Estimates for ideal, clean interfaces

R-3c LaAlO3(11-20) on Pna21 LiB3O5(100); surrogate r2SCAN+rVV10; work of separation per unit area: 1.85 J/m2
film of rhombohedral Ni3C(01-12) on tetragonal Hf2Ge(211); surrogate r2SCAN+rVV10; work of separation per unit area: 4.12 J/m2
film of hexagonal Zr3Al3C5(0001) on hexagonal Tm(10-10); surrogate r2SCAN+rVV10; work of separation per unit area: 3.12 J/m2
film of trigonal Ta2C(01-11) on tetragonal Mg2NF(001); surrogate r2SCAN+rVV10 (remark: this method failed a lab check: work of separation); work of separation per unit area: 1.63 J/m2